Estimated by a model fitted to DFT

MnPt (101) on top of Sr₃V₂O₈ (0001)
functional: estimated r2SCAN+rVV10
remark: this method failed a lab check: work of separation
work of separation: 1 J/m^2

Mo₂C (111) on top of MgCu₂ (100)
functional: estimated r2SCAN+rVV10
work of separation: 3.51 J/m^2

TiGe₂ (001) on top of hexagonal CdSe (0001)A
functional: estimated r2SCAN+rVV10
remark: this method failed a lab check: work of separation
work of separation: 0.99 J/m^2

Nb (100) on top of Fe₂B (001)
functional: estimated r2SCAN+rVV10
work of separation: 4.67 J/m^2